README: all listed values are machine-learned estimates of what the stated method would give and should not be cited as calculations or measurements. Some random noise has been added.

[estimated r2SCAN] The interfacial segregation energy (energy at the preferred interface site, taking the semiconductor interior as zero) for one Sn atom in place of a host Si atom located at the Si(110)/Sr5Ge3 boundary (remark: an idealized interface) is about -0.9 eV.
The estimated HSE06 data give the binding energy (neutral pair relative to its separate neutral parts, positive if bound) for the 1NN complex of an adsorbed Ti atom with Li occupying one W site in monolayer WSe2 as about 5.68 eV.
Method: estimated HSE06; property: pair dissociation energy (energy needed to split the neutral pair into isolated neutral defects); structure: substitutional F on the As site immediately neighbouring Au substituting for Al in zinc-blende AlAs; value: 2.9 eV.
Estimated HSE06 predicts the incremental binding energy (separate cluster and interstitial minus the combined complex, all neutral) for the B interstitial trapped by the vacancy-centred Al4V cluster in Si to be 4.0 eV.
When LaZn5 (relaxed from COD 2233312) on Ge(001) with a single Be atom replacing Ge at the interface (remark: an idealized interface) is treated with estimated r2SCAN, the segregation energy (dopant energy at the best interface site minus that inside the semiconductor) is -1.2 eV.
Estimated HSE06 | a complex of one vacancy and one Ga and three Al on adjoining lattice sites in Si (Fd-3m) | total binding energy (fully separated minus clustered, neutral charge states throughout) | 4.6 eV
Next is the PdSi/Ge(111) heterointerface hosting Be at a site normally held by Ge (remark: an idealized interface), where estimated r2SCAN puts the interface segregation energy (referenced to the dopant inside the semiconductor, negative if the best interface site attracts it) at -0.65 eV.
Estimated segregation energy (minimum dopant energy over interface sites minus its energy within the semiconductor) for interstitial Ni at an interface site in the Ni3Ge (Cu3Au type)/Ge(110) stack (remark: an idealized interface) (estimated r2SCAN): about -1.7 eV.
If you need the binding energy (drop in energy from two distant neutral defects to one neutral pair) for the Bi-on-Si substitution and a substitutional Ge atom in adjacent positions in the silicon lattice, estimated HSE06 gives 0.27 eV.
The estimated HSE06 result for the binding energy (drop in energy from two distant neutral defects to one neutral pair) of interstitial Al and substitutional Mo on the W site in adjacent positions in the bulk 2H-WS2 lattice is about 1.0 eV.
The table lists the estimated HSE06 neutral-pair binding energy (positive when the pair is more stable than its separate neutral parts) for F occupying one Se site next to one Cr atom in place of a host Zn atom in ZnSe (F-43m) as 0.8 eV.
As for Cu at an interstitial site at the interface of Si(110) with an overlayer of ScCo (relaxed from COD 1523971) (remark: an idealized interface), the best-site segregation energy (interface minus semiconductor interior) with estimated r2SCAN comes out at about -1.7 eV.
The defect-defect binding energy obtained with estimated HSE06 for the Ag-on-Mo substitution directly beside one Sb atom in place of a host Mo atom in bulk 2H-MoS2 (remark: all defects neutral) is about 0.28 eV.
In the estimated HSE06 description of the 1NN complex of an interstitial Ti atom with Sn on the Sc sublattice in bixbyite Sc2O3, the neutral complex binding energy is -0.14 eV.
Note on the Mo(110)/C-ended ζ-Fe2N-type W2C(110) junction incorporating a sheet density of 1.1e15 H atoms per cm² (remark: not checked against measurements): film-substrate work of separation (including relaxation, with the impurity remaining on the surface where it is more stable) with estimated r2SCAN is 2.4 J/m².
